# Neural-network predictions (not first-principles results)

In0.4375Al0.1875Ga0.375As/AlAs on AlAs0.375Sb0.625(001) by ML-HSE06 with spin–orbit coupling (remark: this method failed a lab check) -> E<sub>c</sub>(AlAs) - E<sub>c</sub>(In<sub>0.4375</sub>Al<sub>0.1875</sub>Ga<sub>0.375</sub>As) 0.46 eV
ZnO/Al<sub>0.0625</sub>Ga<sub>0.9375</sub>N interface, strained to GaN (10−10) by ML-HSE06 with spin–orbit coupling (remark: this method failed a lab check) -> E<sub>c</sub>(Al<sub>0.0625</sub>Ga<sub>0.9375</sub>N) - E<sub>c</sub>(ZnO) 0.41 eV